Machine-learning estimates, not calculations

At the ML-estimated DFT-HSE06 level, substitutional F paired with a K interstitial in diamond (C) shows an E_b (F_C•• + K_i• → (F_C-K_i)•••, energy cost of separating the pair) of -0.38 eV.

At the surrogate DFT-r2SCAN level, the La–vacancy pair moving on the C sublattice in cubic SiC (F-43m) (3C, q=+3) shows a migration barrier of 6.09 eV.

At the ML-predicted DFT-HSE06 level, Li on Si's site next to S on O's site in α-quartz SiO2 (P3221) shows an E_b (neutral defects, energy cost of separating the pair) of 4.91 eV.

At the estimated DFT-HSE06 level, substitutional B on the Hf site paired with interstitial Hf in orthorhombic hafnium oxide (HfO2) (Pca21) shows an E_b (B_Hf′ + Hf_i•• → (B_Hf-Hf_i)•, energy cost of separating the pair) of 2.71 eV.

At the ML-estimated DFT-HSE06 level, Ga on Si's site next to Pd on Si's site in diamond cubic Si (Fd-3m) shows an E_b (neutral defects, energy cost of separating the pair) of 1.16 eV.

At the ML-predicted DFT-HSE06 level, substitutional In on the Ga site paired with a N vacancy defect in gallium nitride (GaN) (remark: shallow levels aren't counted) shows a (+/2+) CTL above the VBM of 0.21 eV.

At the estimated DFT-HSE06 level, Ge on B's site next to Re on B's site in h-BN (P63/mmc) shows an E_b (Ge_B• + Re_B• → (Ge_B-Re_B)••, energy cost of separating the pair) of -0.43 eV.

According to estimated DFT-HSE06, substitutional Zn on the Al site paired with interstitial Al in corundum (Al2O3) has an E_b (Zn_Al′ + Al_i••• → (Zn_Al-Al_i)••, energy cost of separating the pair) of 2.19 eV.

At the ML-DFT-HSE06 level, Ba migration by the interstitial mechanism in CdTe (F-43m) (zinc-blende, charge +2) shows a migration barrier of 1 eV.

According to estimated DFT-HSE06, B on In's site next to Ge on In's site in bixbyite In2O3 (Ia-3) has an E_b (neutral defects, energy cost of separating the pair) of 0.17 eV.

At the estimated DFT-HSE06 level, substitutional Li on the Al site paired with a C interstitial in aluminum nitride (AlN) (remark: shallow levels aren't counted) shows a (2−/−) CTL above the VBM of 3.74 eV.

At the ML-predicted DFT-HSE06 level, substitutional Ca on the Mo site paired with a F interstitial in 2H-MoS2 shows an E_b (neutral defects, energy cost of separating the pair) of 1.19 eV.

At the ML-estimated DFT-HSE06 level, La on Sn's site next to a vacancy of Sn in α-SnO (P4/nmm) shows an E_b (La_Sn• + Vac_Sn′′ → (La_Sn-Vac_Sn)′, energy cost of separating the pair) of 1.12 eV.

At the ML-DFT-HSE06 level, substitutional Sn on the Ge site paired with an O interstitial in zinc blende SiGe (ordered alloy) shows an E_b (Sn_Ge× + O_i× → (Sn_Ge-O_i)×, energy cost of separating the pair) of 0.02 eV.

At the estimated DFT-HSE06 level, Nb on Zr's site next to Zr on O's site in monoclinic ZrO2 (P21/c) shows an E_b (Nb_Zr• + Zr_O•••• → (Nb_Zr-Zr_O)•••••, energy cost of separating the pair) of -0.09 eV.

According to ML-predicted DFT-HSE06, substitutional Mg on the Al site paired with an As vacancy defect in aluminum arsenide (AlAs) (remark: shallow levels aren't counted) has a (0/2+) CTL above the VBM of 0.51 eV.

According to ML-estimated DFT-r2SCAN, the Ga–vacancy pair moving on the Ti sublattice in cubic titanium carbide (TiC) (Fm-3m) (rock-salt) has a migration barrier of 4.73 eV.

According to estimated DFT-HSE06, substitutional In on the Al site paired with substitutional Ta on the La site in rhombohedral AlLaO3 (remark: shallow levels aren't counted) has a (0/+) CTL above the VBM of 4.5 eV.

At the ML-estimated DFT-HSE06 level, substitutional Te paired with a vacancy in Ge (remark: shallow levels aren't counted) shows a (0/+) CTL above the VBM of 0.02 eV.

According to estimated DFT-HSE06, substitutional Li on the Be site paired with an O vacancy defect in wurtzite BeO (P63mc) has an E_b (Li_Be′ + Vac_O• → (Li_Be-Vac_O)×, energy cost of separating the pair) of 1.62 eV.

At the surrogate DFT-HSE06 level, Re on In's site next to a vacancy of As in CuAu-I ordered InGaAs2 (P-4m2) (an ordered alloy) shows an E_b (Re_In× + Vac_As• → (Re_In-Vac_As)•, energy cost of separating the pair) of 0.34 eV.

At the ML-DFT-HSE06 level, substitutional F on the O site paired with interstitial Zn in zinc oxide (ZnO) shows an E_b (F_O• + Zn_i•• → (F_O-Zn_i)•••, energy cost of separating the pair) of -1.17 eV.

According to ML-DFT-HSE06, interstitial Be next to interstitial Li in beta-Ga2O3 (C2/m) has an E_b (neutral defects, energy cost of separating the pair) of 0.31 eV.

At the ML-predicted DFT-HSE06 level, substitutional O on the As site paired with an O interstitial in gallium arsenide (GaAs) shows an E_b (neutral defects, energy cost of separating the pair) of 0.8 eV.